{"compound": "LaCu2 in contact with InGaAs2 (001)", "method": "ML-r2SCAN with HSE06 band edges", "remark": "this method failed a lab check", "n-type barrier height [eV]": -0.40}
{"compound": "monoclinic Ba2GeO4", "space_group": "P21/c", "system": "point defect V_Ge[0], Ge-rich", "method": "ML-DFT-r2SCAN", "ΔEf [eV]": 8.52}